These calculated values have been blurred a little, so none is exact

## zinc blende silicon carbide, N–B defect pair (N_{C}–B_{Si})
approximate hybrid DFT (HSE06) results
E_b (B_{Si}⁻¹ + N_{C}⁺¹ → (B_{Si}–N_{C})⁰, energy cost of separating the pair): 0.64 eV

## silicon (Si), In–In defect pair (In_{Si}–In_{Si})
approximate hybrid DFT (HSE06) results
E_b (neutral pair from neutral constituents, energy cost of separating the pair): 1.34 eV